Fr2AmO3 (space group #36); ML-HSE06; estimated E_gap 2.12 eV
Rb2BaCd2O4 (space group #15); ML-HSE06; estimated E_gap 2.63 eV
Li2C2N8·2H2O (space group P-1); ML-HSE06; estimated E_gap 5.55 eV
Li3BiTe3 (space group R-3); ML-HSE06; estimated E_gap 2.26 eV
NaBSn2Sb4 (space group I-4); ML-HSE06; estimated E_gap 0.32 eV
Ta6Al9Zn3CoIr (space group P63/mmc); ML-HSE06; estimated E_gap 0.00 eV
CaLi2BP (space group #107); ML-HSE06; estimated E_gap 0.00 eV
Ba6TiRu2O12 (space group #12); ML-HSE06; estimated E_gap 0.92 eV
ZnWSiN4 (space group Pc); ML-HSE06; estimated E_gap 3.31 eV
TaWSeS3 (space group P63/mcm); ML-HSE06; estimated E_gap 0.00 eV
C16H30As2 (space group #2); ML-HSE06; estimated E_gap 4.51 eV
Hg3ZnS4 (space group Cmcm); ML-HSE06; estimated E_gap 1.00 eV
TiTa2O6(O2) (space group #22); ML-HSE06; estimated E_gap 3.21 eV
Rb6Sb2TeSe3S4 (space group P21/m); ML-HSE06; estimated E_gap 2.39 eV
Te3H18C16O3 (space group #2); ML-GW (G₀W₀@r²SCAN); estimated E_gap 3.17 eV
CaFeGeO6 (space group #163); ML-HSE06; estimated E_gap 0.09 eV
CuScHfGe2Se6 (space group #31); ML-HSE06; estimated E_gap 1.37 eV
BeGa5GeBAs8 (space group #111); ML-G0W0 with spin-orbit coupling; estimated E_gap 0.99 eV
TcF3 (space group P63/mcm); ML-HSE06; estimated E_gap 1.42 eV
BaNiF4 (space group #36); ML-HSE06; estimated E_gap 6.28 eV
KRbLi2Mn2Te4 (space group P4/nmm); ML-HSE06; estimated E_gap 2.64 eV
Sc2IBr3 (space group #12); ML-HSE06; estimated E_gap 0.79 eV
K2Po(OH)6 (space group #148); ML-HSE06; estimated E_gap 4.13 eV
AcZrO2N (space group #62); ML-HSE06; estimated E_gap 2.60 eV
Rb3PrSb2O6 (space group #164); ML-HSE06 (remark: 4f levels left out); estimated E_gap 3.99 eV
Cs2PaOBr5 (space group #107); ML-HSE06; estimated E_gap 4.28 eV
Tl4Re3Ir3Cl18F18 (space group #1); ML-HSE06; estimated E_gap 1.37 eV
CsTiO3 (space group #2); ML-HSE06; estimated E_gap 4.81 eV
YIrW3O12 (space group P312); ML-HSE06+D3; estimated E_gap 3.57 eV
InGa3W2Se7S (space group I41/acd); ML-G0W0 with spin-orbit coupling; estimated E_gap 1.30 eV
NpTe2 (space group P4/nmm); ML-HSE06; estimated E_gap 0.00 eV
K2HfTe3 (space group C2/m); ML-HSE06; estimated E_gap 1.78 eV